{"compound": "ordered Al0.25Ga0.75N", "space_group": "Cm", "system": "neutral gallium-site vacancy (V_Ga), Ga-rich", "method": "ML-r²SCAN", "formation energy [eV]": 7.5}
{"compound": "monoclinic HfSe3(001) with a cubic Ar(111) overlayer", "method": "ML-r²SCAN+rVV10", "remark": "this method failed a lab check", "work of separation [J m⁻²]": 0.2}
{"compound": "Cs5Sn2TeSe6", "space_group": "P-1", "method": "ML-GW (G₀W₀@HSE06)", "estimated bandgap [eV]": 3.1}
{"compound": "La2InZn", "space_group": "Cmcm", "system": "(001) surface", "method": "ML-r²SCAN", "work function φ [eV]": 3.3}